formula  symmetry  theory  resistivity × MFP, worst axis [×10⁻¹⁶ Ω m²]
Ru4P3  C2/m  ML-r2SCAN meta-GGA  35.2